Crystal  Space group  System  Theory  Remark  Result
largely disordered PdTi/ZrO2 stack, interfacial oxygen 4.5 nm⁻²  -  -  ML-DFT (r2SCAN)  a learned potential made the glass; this method failed a lab check  effective work function 3.76 eV
monoclinic Al5As3S3  Cm, #8  Al interstitial (Al_i), growth conditions most conducive to defect formation  ML-r2SCAN+rVV10 with HSE06 band edges  further charges may be stable  formation energy with Fermi level in mid gap 2.07 eV
bcc chromium  -  silicon dissolved at low concentration  ML-DFT (r2SCAN)  -  heat of solution from its element -0.51 eV
amorphous SiO2/HfO2 with an oxide layer of 50% Pr and 50% Ta  -  -  ML-DFT (r2SCAN)  a learned potential made the glass; this method failed a lab check; the HfO2 is largely crystalline  threshold shift -0.326 V
hexagonal HgScAs  P-62m, #189  -  ML-PBEsol with spin–orbit coupling  -  phonon-limited resistivity at 300 K 79 μΩ cm
Pnma HfSi(210) on P3221 SiO2(01-11)  -  -  ML-r2SCAN+rVV10 with HSE06 band edges  this method failed a lab check  electron barrier 3.28 eV
trigonal In3NiRh2  P-3m1, #164  -  ML-DFT (r2SCAN)  -  plasma frequency 4.74 eV
Os3Mo/ZrO2 stack  -  -  ML-DFT (r2SCAN)  a learned potential made the glass; this method failed a lab check  effective work function 4.38 eV
cubic Rh3Sn3CuMgY12Ba4  F-43m, #216  -  ML-DFT (r2SCAN)  -  energy of formation -0.47 eV/atom
largely disordered Al3Cd/ZrO2 stack  -  -  ML-DFT (r2SCAN)  a learned potential made the glass; this method failed a lab check  effective work function 3.57 eV
InP0.0625As0.9375/Al0.4375In0.5625As interface, pseudomorphic on InP(001)  -  -  ML-HSE06 with spin–orbit coupling  this method failed a lab check  hole barrier from the first layer into the second 0.34 eV
Cu2InBSe4  I-4  at 300 K  ML-DFT (r2SCAN)  -  isotopically pure lattice thermal conductivity 3.4 W/(m K)
glassy In0.93Sn0.06Si0.01O1.535  -  -  ML-DFT (r2SCAN)  a learned potential made the glass  static dielectric constant 15.9
monolayer ZrSe2 on TiTe2  -  -  ML-r2SCAN+rVV10 with HSE06 band edges  this method failed a lab check  electron barrier 0.26 eV
rhombohedral BaTa2O11P2  R-3m, #166  V_O migration, ion charge: -2, path: the easiest  ML-HSE06 on a learned potential's paths  -  migration barrier 0.75 eV
amorphous SiO2/HfO2 with an oxide layer of 50% Ac and 50% Te  -  -  ML-DFT (r2SCAN)  a learned potential made the glass; this method failed a lab check; the HfO2 is largely crystalline  threshold shift -0.660 V